According to ML-r²SCAN, MgCd3O4 (Pmmm) has a K_0 of 149 GPa.
According to ML-HSE, BaLu4O6F2 (Cc) has an estimated band gap of 5.53 eV.
According to ML-r²SCAN+U, with HSE06's ε∞, CrTiO3(OH) (Pmc21) has a static k value of 19.8.
According to ML-r²SCAN, AuTi15N8 (Imm2) has an E_f of -1.42 eV per atom.
According to ML-r²SCAN+U, a (0001)-oriented surface of FePtTaO6 (P-31c, no. 163) (from the bulk band edges) has an IP of 7.89 eV.
At the ML-HSE06 + spin-orbit coupling level, InAs0.0625P0.9375/In0.25Ga0.75As0.75Sb0.25, pseudomorphic on In0.75Al0.25As(110) (remark: this method failed a lab check) shows a hole barrier from InAs0.0625P0.9375 into In0.25Ga0.75As0.75Sb0.25 of -0.64 eV.
At the ML-r²SCAN with HSE06 band edges level, a nitrogen interstitial in LiSr2ReN4 (P21/m, no. 11) (remark: further charges may be stable) shows a transition level ε(0/+) measured from the VBM of 1.41 eV.
At the ML-r²SCAN level, Y3In3Si6Ir9Pd7 (Imma, no. 74) shows an E_f of -0.81 eV per atom.
At the ML-GGA-PBEsol level, the (111) surface of CrRh4Al5 (Cmmm) shows a WF of 4.49 eV.
According to ML-r²SCAN+U, a (010)-oriented surface of Sc2Nb2O7 (P-1, no. 2) (from the bulk band edges) has an IP of 3.64 eV.
At the ML-r²SCAN level, a dilute Ir solute in Sc (P63/mmc) shows a ΔH_sol (elemental solute reference) of -1.42 eV.
According to ML-r²SCAN with HSE06 band edges, sulfur substituting for phosphorus in BeSiP2 (Pca21, no. 29) (in the growth regime where the defect forms most readily) (remark: further charges may be stable) has a formation energy for E_F in the middle of the band gap of 0.87 eV.
At the ML-r²SCAN+rVV10 level, the Sn (100)/LaScO3 (010) interface (remark: this method failed a lab check) shows an interfacial cleavage energy of 0.99 J/m2.
At the ML-r²SCAN level, a (21-30)-oriented surface of PdGa (P63/mmc, no. 194) shows a γ_surf of 1.17 J/m2.
At the ML-HSE level, Cl on S's site in Ga2S3 (Imm2) (remark: further charges may be stable) shows a transition level ε(-/0) measured from the VBM of 1.98 eV.
At the ML-r²SCAN level, Hg2BiAs2I (P-1, no. 2) shows an isotopically pure average lattice thermal conductivity at room temperature (r2SCAN, BTE) of 0.60 W/(m K).